Estimates, from a fitted model

For each compound: ML-estimated band gap [electron volts]; ML-estimated heat of formation [eV/atom]; ML-estimated modulus of elasticity [GPa]
Bi3O4F | 2.95 -1.48 67
Rb₁.₉Tl₀.₁Cd₂S₃O₁₂ | 5.15 -1.76 50
K₃LaAs₂S₈ (P2₁/c) | 2.44 -1.08 24
Ba2ScTe5Bi | 0.88 -1.32 49
Ag₂Hg₃Se₄ | 0.72 -0.20 37
Na₂VLiS₄ (Fddd) | 2.12 -1.17 24
Na2Te0.97Se0.03 | 2.26 -1.07 28
Ag0.12Ba1.88In2Se5 | 2.13 -1.39 47
Ba2AsPSe5 | 1.84 -1.16 38
K₄Na₂O₆W | 3.87 -2.04 46
NaI0.96F0.04 | 5.75 -1.52 22
Li6AsClO5 (F-43m) | 5.76 -2.13 80
YB₂ClO₄ | 6.51 -3.00 110
KBiTe1.96Se0.04 | 0.53 -0.61 40
Ir2(SO4)(TeO3)2 | 2.58 -1.11 76
CuMg2InSe4 | 1.82 -0.97 50
K₀.₉₅Rb₀.₀₅Br | 7.14 -2.04 19
BeHgSnS₄ | 2.41 -0.62 57
CsZrS₂.₉₁CuSe₀.₀₉ | 1.36 -1.47 61
K₂Pb₃C₃S₉F₂ | 2.63 -0.74 32
YbSi₂.₄B₉.₆ | 1.04 -0.29 270
Tl4Sn5Bi8Se24 (C2/m) | 0.59 -0.38 41
TiSi0.9Sn0.1Ru2 | 0.21 -0.86 350
Mg₀.₉₂Zn₀.₀₈MoH₂O₅ | 4.23 -1.92 67